Learned estimates of DFT results for known or invented materials (not first-principles results):

interface of In0.5Ga0.5As0.5P0.5 with In0.75Al0.25As0.5625P0.4375, (001) orientation, at the in-plane lattice constant of InP | ML-HSE06 + spin-orbit coupling (remark: this method failed a lab check) | conduction band step from In0.5Ga0.5As0.5P0.5 to In0.75Al0.25As0.5625P0.4375: 0.12 eV
AsGeTe2Y4 (P2/m, #10) | ML-r2SCAN meta-GGA | ρ(300 K): 23.8 micro-ohm cm
amorphous (Ta2O5)0.312(Al2O3)0.288(SrO)0.4 | ML-r2SCAN+rVV10 (remark: a learned potential made the glass) | formation energy per atom (E_form): -3.20 eV atom⁻¹
In3O12Sc5 (Ia-3d, #230), at 300 K | ML-r2SCAN meta-GGA | isotopically pure lattice thermal conductivity: 1.91 W/mK